Estimated by a model fitted to DFT

Formula; Symmetry; System; Method; Remark; Result
m-HfO2; -; Li at a Hf site next to an extra, interstitial H atom; ML-predicted HSE06; -; energy lowering upon pairing, Li_Hf(0) + H_i(+1) → Li_Hf–H_i(+1) 0.75 eV
wurtzite ZnO; -; Li on Zn's site next to interstitial O; ML-predicted HSE06; -; complex binding energy for total charge 0 1.28 eV
α-Al2O3; -; Se_O-Ti_Al pair; ML-predicted HSE06; -; energy lowering upon pairing, Se_O(+3) + Ti_Al(+1) → Se_O–Ti_Al(+4) -0.95 eV
diamond cubic Si; -; interstitial K atom adjacent to Al on the Si sublattice; ML-estimated HSE06; -; fixed-charge binding energy (q = 0) 0.58 eV
wurtzite AlN; -; In substituting for Al adjacent to B substituting for Al; estimated HSE06; -; binding energy of the +1 complex 0.28 eV
hafnon, HfSiO4; -; Ag_Hf-Na_Si complex; surrogate HSE06; -; pair binding energy (Ag_Hf(-1) + Na_Si(+1) → Ag_Hf–Na_Si(0)) 1.91 eV
MgO; Fm-3m; Nb(i) in charge state +2, rock-salt; ML-estimated r2SCAN; -; migration enthalpy 1.66 eV
beta-Si3N4; P63/m; Sn_Si-Si_i pair; estimated HSE06; -; binding energy (positive if they attract) (Sn_Si(0) + Si_i(0) → Sn_Si–Si_i(0)) 2.06 eV
Ru; P63/mmc; C hopping via vacancies, hcp, on Ru's site, paired with a vacancy of Ru; ML-estimated r2SCAN; -; energy barrier for diffusion (excluding formation) 1.6 eV
InGaZnO4; P2/m; V_Zn defect and one Sc atom in place of a host Zn atom side by side, an ordered alloy; ML-estimated HSE06; shallow levels aren't counted; ε(+2/+1) − E_V 0.79 eV
monoclinic ZrO2; P21/c; Ni_Zr-Cl_i complex; estimated HSE06; -; binding energy for Ni_Zr(+1) + Cl_i(+1) → Ni_Zr–Cl_i(+2) 0.84 eV
CaF2; Fm-3m; nearest-neighbour configuration of substitutional N on the F site and a vacancy left by a missing Ca atom; surrogate HSE06; -; binding energy (positive if they attract) (N_F(+1) + v_Ca(-2) → N_F–v_Ca(-1)) 1.98 eV
β-SiC; -; Cu_i defect and the V_C defect on neighbouring sites; ML-HSE06; -; charge-conserving binding energy for v_C(+2) + Cu_i(+1) → v_C–Cu_i(+3) 0.2 eV
bulk 2H-WSe2; -; La_W-V_Se pair; ML-estimated HSE06; -; binding energy for E_F pinned at mid-gap 0.85 eV
AlAs; -; La(i) in charge state +3, zinc-blende; estimated HSE06; -; hopping barrier for long-range diffusion 1.56 eV
diamond (C); -; Si substituting for C with interstitial C as its nearest neighbour; estimated HSE06; -; association energy for Si_C(0) + C_i(0) → Si_C–C_i(0) 1.21 eV
bulk hexagonal BN; -; complex of a Hf_B substitution and substitutional O on the N sublattice; ML-estimated HSE06; -; binding energy for E_F pinned at the conduction band's bottom 2.87 eV
β-Ga2O3; C2/m; vacant Ga site beside Ca substituting for Ga; ML-predicted HSE06; -; complex binding energy, Ca_Ga(-1) + v_Ga(-3) → Ca_Ga–v_Ga(-4) -0.66 eV
Hf0.5Zr0.5O2 in hafnia's polar orthorhombic form, with Hf and Zr in alternate (001) planes; -; Be occupying one Zr site and F on the O sublattice side by side; estimated HSE06; -; binding energy, neutral complex from neutral partners 4.77 eV
rutile SnO2; -; C in place of one Sn atom paired with Y replacing a Sn atom; estimated HSE06; -; binding energy (attraction positive) for C_Sn(0) + Y_Sn(0) → C_Sn–Y_Sn(0) 1.43 eV
wurtzite GaN; -; first-neighbour pair formed by substitutional Re on the Ga site and In occupying one Ga site; estimated HSE06; -; binding energy (attraction positive) for In_Ga(0) + Re_Ga(-1) → In_Ga–Re_Ga(-1) 0.04 eV
SiGe, ordered as zinc blende (the real alloy is random); -; Mg_int [0]; ML-predicted r2SCAN; -; rate-limiting migration barrier 1.29 eV
quartz-type GeO2; -; complex of Sn in place of one Ge atom and a Mn_i interstitial; ML-HSE06; -; association energy for Sn_Ge(0) + Mn_i(+1) → Sn_Ge–Mn_i(+1) 0.23 eV
α-quartz SiO2; -; interstitial vanadium diffusion, triply positive; ML-estimated DFT-r2SCAN; -; migration barrier 0.56 eV